A machine-learned model estimated all of the following values to approximate the stated functional; they are not calculations or measurements. Some random noise has been added.

The surrogate r2SCAN prediction for the minimum segregation energy (interface minus semiconductor interior, at the most favourable site) of a single Bi atom replacing Si at the plane of contact between RuO2 and Si(110) (remark: an idealized interface) is about -1.1 eV.
Here the neutral-pair binding energy (positive when the pair is more stable than its separate neutral parts) for an interstitial Ti atom with the In_Ti substitutional defect as its nearest neighbour in TiO2 (I41/amd) is given by surrogate HSE06 as 3.8 eV.
Density functional theory with surrogate HSE06 puts the complex binding energy (sum of the two neutral formation energies minus that of the neutral pair) for an extra C atom between lattice sites immediately neighbouring Si substituting for In in In0.5Ga0.5As, with In and Ga in alternate (001) planes (the real alloy is mostly random) at 1.01 eV.
Note on one Mn atom in an interstitial position as a nearest neighbour of the W interstitial in Ge (Fd-3m): defect-pair binding energy (all species neutral, positive for attraction) with surrogate HSE06 is 1.9 eV.
System: the La-on-Ti substitution and substitutional In on the Ti site on neighbouring sites in TiO2 (P42/mnm); functional: surrogate HSE06; association energy (energy released on pairing, with all species neutral): -0.18 eV.
With surrogate HSE06, the pair stabilization energy (energy saved by combining two neutral defects into a neutral complex) for substitutional Co on the B site adjacent to the Pd-on-B substitution in BN (P63/mmc) is 1.4 eV.
Using surrogate HSE06, we find that the defect binding energy (pair and separate parts all uncharged, positive means bound) for a complex of the Au-on-Si substitution and a vacant Si site at nearest-neighbour separation in Si3N4 (P63/m) is 3.9 eV.
Turning to the Al interstitial at the buried interface of Ba (bcc)-covered Si(001) (remark: an idealized interface), the surrogate r2SCAN segregation energy (minimum dopant energy over interface sites minus its energy within the semiconductor) amounts to -3.0 eV.
For In(101)/rock salt-type SrO(001) with F impurities at 1.2e15 cm⁻² between film and substrate (remark: not checked against measurements), the relaxed work of separation (impurity left on the energetically preferred surface) expected from surrogate r2SCAN is 1.1 J/m2.
The surrogate HSE06 prediction for the pair stabilization energy (energy saved by combining two neutral defects into a neutral complex) of the Nb adatom as a nearest neighbour of La substituting for Mo in monolayer MoSe2 is 3.52 eV.
In the case of an interface holding 9.5 atoms of C per square nanometre between La(111) and rock salt-type TiN(001) (remark: this method has passed no lab check, and failed one on pairs that react), the relaxed work of separation (impurity left on the energetically preferred surface) from surrogate r2SCAN+rVV10 is 0.41 J/m².
Method: surrogate HSE06; property: interstitial detachment energy (cost of moving the added interstitial far from the cluster, all species neutral); structure: an extra Na atom between lattice sites added to a vacancy with one Bi on neighbouring lattice sites in silicon; value: about 2.05 eV.
